Estimated by a model fitted to DFT

hexagonal Tc(10-11)/cubic CoSi(110) stack
functional: surrogate r2SCAN+rVV10
work of separation: 4.39 J/m²

FeB-type TiB(101)/face-centered cubic Au(100) stack
functional: surrogate r2SCAN+rVV10
work of separation: 4.13 J/m²

P6/mmm YGa2(11-20) on Im-3m K(110)
functional: surrogate r2SCAN+rVV10
work of separation: 0.95 J/m²

H-phase Ti2AlN(0001)/hexagonal Zr(0001) stack
functional: surrogate r2SCAN+rVV10
work of separation: 4.26 J/m²

Pm-3n Nb3Pt(110) on Fm-3m KCl(110)
functional: surrogate r2SCAN+rVV10
remark: this method failed a lab check: work of separation
work of separation: 0.75 J/m²

trigonal Co2AlSi2(0001)/hexagonal BaAgP(0001) stack
functional: surrogate r2SCAN+rVV10
remark: this method failed a lab check: work of separation
work of separation: 0.92 J/m²

orthorhombic IrSi(011)/cubic ScS(100) stack
functional: surrogate r2SCAN+rVV10
work of separation: 2.12 J/m²

P213 OsSi(110) on Pn-3m SiC2N4(110)
functional: surrogate r2SCAN+rVV10
work of separation: 0.95 J/m²

hexagonal NbB2(11-20)/orthorhombic Bi2SiO5(100) stack
functional: surrogate r2SCAN+rVV10
remark: this method failed a lab check: work of separation
work of separation: 2.42 J/m²

tetragonal ScPO4(100)/rhombohedral YOF(0001) stack
functional: surrogate r2SCAN+rVV10
work of separation: 0.61 J/m²

cubic V3Si(100)/rhombohedral As(0001) stack
functional: surrogate r2SCAN+rVV10
work of separation: 2.51 J/m²

cubic CaS(100)/cation-ordered rock-salt Li3NbO4(110) stack
functional: surrogate r2SCAN+rVV10
work of separation: 0.82 J/m²

orthorhombic Nb2C(100)/zircon GdVO4(110) stack
functional: surrogate r2SCAN+rVV10
remark: this method failed a lab check: work of separation
work of separation: 2.15 J/m²

FeB-type TiB(101)/rhombohedral KYS2(10-14) stack
functional: surrogate r2SCAN+rVV10
remark: this method failed a lab check: work of separation
work of separation: 1.38 J/m²

rhombohedral ZnPtF6(01-12)/hexagonal AlN(11-20) stack
functional: surrogate r2SCAN+rVV10
work of separation: 1.99 J/m²

hexagonal VB2(10-11)/monoclinic Ni3Sn4(100) stack
functional: surrogate r2SCAN+rVV10
work of separation: 3.08 J/m²

P6222 NbGe2(0001) on P6/mmm NbB2(10-11)
functional: surrogate r2SCAN+rVV10
work of separation: 2.96 J/m²

L12 Ni3Si(100)/tetragonal InGaAs2(100) [zincblende (110)] stack
functional: surrogate r2SCAN+rVV10
remark: this method failed a lab check: work of separation
work of separation: 3.15 J/m²

Pnma ZrPtGe(100) on P63/mmc WSe2(0001)
functional: surrogate r2SCAN+rVV10
remark: this method failed a lab check: work of separation
work of separation: 1.35 J/m²

MgCu2-type ZrW2(110)/orthorhombic Pd3B(001) stack
functional: surrogate r2SCAN+rVV10
work of separation: 4.7 J/m²

F-43m ZnTe(100) on F-43m TaRuSb(110)
functional: surrogate r2SCAN+rVV10
work of separation: 1.26 J/m²

F-43m CuBr(110) on Pn-3m Ag2O(110)
functional: surrogate r2SCAN+rVV10
work of separation: 0.62 J/m²

P63/mcm Zr5Si3(10-10) on I4/mmm TaNi2(001)
functional: surrogate r2SCAN+rVV10
work of separation: 4.44 J/m²

trigonal ZrTe2(0001)/trigonal Zr5Te6(10-10) stack
functional: surrogate r2SCAN+rVV10
work of separation: 0.29 J/m²